Estimates from a network trained on simulations for possibly hypothetical materials

ZnNiCoHf [No. 216] by ML-DFT-r2SCAN => shear modulus 73 GPa
PdCu2Y3 [No. 123] by ML-DFT-r2SCAN => shear modulus 35.2 GPa